Calculated results with some random noise added

wurtzite GaN (P63mc), Ca in place of one Ga atom next to an In atom occupying a Ga site by approximate HSE06 -> binding energy for E_F pinned at the conduction band's bottom -0.06 eV
SrTiO3, diffusing Co interstitials with charge +3, tetragonal, unpaired electrons: 2 by approximate r2SCAN (remark: If the spin changes on the way, to 4 unpaired electrons, the barrier in HSE06 could be as low as 1.76 eV) -> migration barrier (in all three dimensions) 1.87 eV
ZrN, Pd_Zr with a neighbouring V_Zr, rock-salt by approximate r2SCAN -> migration barrier (in all three dimensions) 2.11 eV
In0.5Ga0.5As, with In and Ga in alternate (001) planes (the real alloy is mostly random), Si_In substitutional defect paired with Sn on the In sublattice at nearest-neighbour distance by approximate HSE06 -> charge-neutral pair binding energy -0.68 eV